Machine-learning estimates for materials that may not exist:

* hexagonal BaHf3Ni2 (#191): ML-r2SCAN meta-GGA ρλ along the most favorable axis 12.6 ×10⁻¹⁶ Ω m²
* Hf2PtCu (P21/m): ML-r2SCAN meta-GGA ρλ along the most favorable axis 15.7 ×10⁻¹⁶ Ω m²
* orthorhombic CaNi40Sn4Y3 (#47): ML-r2SCAN meta-GGA ρλ along the most favorable axis 13.8 ×10⁻¹⁶ Ω m²
* monoclinic Ga14Hf3In4Ru6Te6 (#10): ML-r2SCAN meta-GGA ρλ along the most favorable axis 27.5 ×10⁻¹⁶ Ω m²
* trigonal CoMg8Ni6Sn2 (#149): ML-r2SCAN meta-GGA ρλ along the most favorable axis 17.1 ×10⁻¹⁶ Ω m²
* rhombohedral S2SnTa (#160): ML-r2SCAN meta-GGA ρλ along the most favorable axis 14.7 ×10⁻¹⁶ Ω m²
* monoclinic Ag8Au3 (#12): ML-r2SCAN meta-GGA ρλ along the most favorable axis 10.1 ×10⁻¹⁶ Ω m²
* Zr3Ga5Fe3SnW (C2221): ML-r2SCAN meta-GGA ρλ along the most favorable axis 24.4 ×10⁻¹⁶ Ω m²
* monoclinic GaPtSc3 (#12): ML-r2SCAN meta-GGA ρλ along the most favorable axis 16.3 ×10⁻¹⁶ Ω m²
* rhombohedral AgCa2Fe16 (#160): ML-r2SCAN meta-GGA ρλ along the most favorable axis 16.6 ×10⁻¹⁶ Ω m²
* MnGa2 (Immm): ML-r2SCAN meta-GGA ρλ along the most favorable axis 13.1 ×10⁻¹⁶ Ω m²
* trigonal Ge3Mg14Nd3Pd3Sc12 (#164): ML-r2SCAN meta-GGA ρλ along the most favorable axis 23.3 ×10⁻¹⁶ Ω m²
* tetragonal Ca3Y (#119): ML-r2SCAN meta-GGA ρλ along the most favorable axis 31.7 ×10⁻¹⁶ Ω m²
* tetragonal Ca4Rh5Y (#123): ML-r2SCAN meta-GGA ρλ along the most favorable axis 10.8 ×10⁻¹⁶ Ω m²
* hexagonal CuGaZr (#189): ML-r2SCAN meta-GGA ρλ along the most favorable axis 33.7 ×10⁻¹⁶ Ω m²
* NbO2Pd (Pmmn): ML-r2SCAN meta-GGA ρλ along the most favorable axis 11.3 ×10⁻¹⁶ Ω m²